Predictions of a model fitted to DFT for known or invented materials.

Formula  Functional  Remark  Hole barrier from the first layer into the second [eV]
Bi0.5Y0.5LuO3/Ba0.5Sr0.5Zr0.75Sn0.25O3 interface, pseudomorphic on BiInO3(001)  an ML model of a dielectric-dependent hybrid+SOC  this method failed a lab check  1.47
BiGaO3/K0.5Ag0.5TaO3 on Sr0.5Pb0.5SnO3(001)  an ML model of a dielectric-dependent hybrid+SOC  this method failed a lab check  0.55
KNbO3/NaSb0.5Ta0.5O3 interface, pseudomorphic on SrTiO3(001)  an ML model of a dielectric-dependent hybrid+SOC  this method failed a lab check  0.62
KTa0.25Sb0.75O3/Sr0.5Pb0.5HfO3 on LaAlO3(001)  an ML model of a dielectric-dependent hybrid+SOC  this method failed a lab check  -1.87
K0.5Ag0.5SbO3/PbGeO3 on KTaO3(001)  an ML model of a dielectric-dependent hybrid+SOC  this method failed a lab check  -0.37
PbHfO3/BaTiO3 on SrHf0.75Sn0.25O3(001)  an ML model of a dielectric-dependent hybrid+SOC  this method failed a lab check  0.46
BaTi0.25Zr0.75O3/YInO3 interface, pseudomorphic on Ca0.5Pb0.5Sn0.5Ti0.5O3(001)  an ML model of a dielectric-dependent hybrid+SOC  this method failed a lab check  -0.41
β-In0.25Al0.75GaO3/β-Ga0.75Al1.25O3 interface, pseudomorphic on β-Al0.5Ga1.5O3(010)  an ML model of a dielectric-dependent hybrid+SOC  this method failed a lab check  0.10
β-Al0.25In0.25Ga1.5O3/β-Al0.75In0.5Ga0.75O3 interface, pseudomorphic on β-Al0.75In0.25GaO3(010)  an ML model of a dielectric-dependent hybrid+SOC  this method failed a lab check  -0.03
β-In0.5Ga1.5O3/β-Al0.75In0.25GaO3 on β-Ga2O3(−201)  an ML model of a dielectric-dependent hybrid+SOC  this method failed a lab check  0.28
NaSbO3/Ca0.5Pb0.5Sn0.75Ge0.25O3 interface, pseudomorphic on LaScO3(001)  an ML model of a dielectric-dependent hybrid+SOC  this method failed a lab check  -1.16
β-Ga1.75Al0.25O3/β-Ga2O3 interface, pseudomorphic on β-Al0.75In0.25GaO3(001)  an ML model of a dielectric-dependent hybrid+SOC  this method failed a lab check  0.00
β-Ga1.5Al0.5O3/β-AlGa0.5In0.5O3 interface, pseudomorphic on β-Al0.75In0.25GaO3(−201)  an ML model of a dielectric-dependent hybrid+SOC  this method failed a lab check  -0.26
Pb0.5Sr0.5TiO3/LaScO3 interface, pseudomorphic on Sr0.5Pb0.5Zr0.25Ti0.75O3(001)  an ML model of a dielectric-dependent hybrid+SOC  this method failed a lab check  0.96
BaTiO3/Pb0.5Ba0.5TiO3 interface, pseudomorphic on PrScO3(001)  an ML model of a dielectric-dependent hybrid+SOC  this method failed a lab check  -0.48
Bi0.5Y0.5ScO3/KNbO3 interface, pseudomorphic on PbSnO3(001)  an ML model of a dielectric-dependent hybrid+SOC  this method failed a lab check  0.46
BiYO3/KSb0.5Nb0.5O3 interface, pseudomorphic on Ba0.5Pb0.5Hf0.5Ti0.5O3(001)  an ML model of a dielectric-dependent hybrid+SOC  this method failed a lab check  1.18
AgNbO3/KNbO3 on LSAT(001)  an ML model of a dielectric-dependent hybrid+SOC  this method failed a lab check  1.02
β-Ga0.5Al1.5O3/β-Ga0.75Al1.25O3 interface, pseudomorphic on β-Ga2O3(010)  an ML model of a dielectric-dependent hybrid+SOC  this method failed a lab check  -0.06
β-Al0.25In0.25Ga1.5O3/β-Ga0.5Al1.5O3 interface, pseudomorphic on β-Ga2O3(−201)  an ML model of a dielectric-dependent hybrid+SOC  this method failed a lab check  0.49
β-Ga0.75Al1.25O3/β-Al1.5In0.25Ga0.25O3 interface, pseudomorphic on β-In0.5Ga1.5O3(−201)  an ML model of a dielectric-dependent hybrid+SOC  this method failed a lab check  0.02
β-Ga1.5In0.5O3/β-Al0.5In0.25Ga1.25O3 interface, pseudomorphic on β-Ga2O3(−201)  an ML model of a dielectric-dependent hybrid+SOC  this method failed a lab check  0.17
β-Ga2O3/β-Ga1.75Al0.25O3 interface, pseudomorphic on β-Al0.75In0.25GaO3(−201)  an ML model of a dielectric-dependent hybrid+SOC  this method failed a lab check  0.01
BaTi0.25Zr0.75O3/Pb0.5Sr0.5TiO3 interface, pseudomorphic on SrTiO3(001)  an ML model of a dielectric-dependent hybrid+SOC  this method failed a lab check  -1.27
NaSb0.5Ta0.5O3/Ca0.5Ba0.5TiO3 interface, pseudomorphic on SrTiO3(001)  an ML model of a dielectric-dependent hybrid+SOC  this method failed a lab check  -0.93
PbTi0.75Zr0.25O3/Ba0.5Sr0.5Sn0.75Ge0.25O3 interface, pseudomorphic on PbTiO3(001)  an ML model of a dielectric-dependent hybrid+SOC  this method failed a lab check  1.47
LaGaO3/LaScO3 interface, pseudomorphic on SrTiO3(001)  an ML model of a dielectric-dependent hybrid+SOC  this method failed a lab check  -0.14
Pb0.5Sr0.5TiO3/NaNb0.5Ta0.5O3 interface, pseudomorphic on SrTiO3(001)  an ML model of a dielectric-dependent hybrid+SOC  this method failed a lab check  1.33
Ba0.5Pb0.5Hf0.5Ti0.5O3/LaScO3 interface, pseudomorphic on La0.5Bi0.5Al0.25In0.75O3(001)  an ML model of a dielectric-dependent hybrid+SOC  this method failed a lab check  0.55
AgNb0.25Ta0.75O3/LaGaO3 interface, pseudomorphic on SrHfO3(001)  an ML model of a dielectric-dependent hybrid+SOC  this method failed a lab check  0.62
Sr0.5Ca0.5Zr0.5Ti0.5O3/NaSbO3 on KTa0.75Nb0.25O3(001)  an ML model of a dielectric-dependent hybrid+SOC  this method failed a lab check  0.40
AgNbO3/BiScO3 on SrSnO3(001)  an ML model of a dielectric-dependent hybrid+SOC  this method failed a lab check  0.11